Approximate values from a learned model for known or invented materials.

Calculations on monoclinic CdCN3H6I3 [Cc, No. 9] (temperature: 300) with ML-r2SCAN yield a κ_L (avg., isotopically pure, 300 K, r2SCAN-BTE) of 0.7 W m⁻¹ K⁻¹.
Calculations on the InGaAs (In fraction 0.4375)/In0.5Al0.5As0.75P0.25 heterojunction, strained to AlAs0.625Sb0.375 (001) with ML-HSE06 with spin–orbit coupling (remark: this method failed a lab check) yield a band offset CBM(In0.5Al0.5As0.75P0.25) − CBM(In0.4375Ga0.5625As) of 0.6 eV.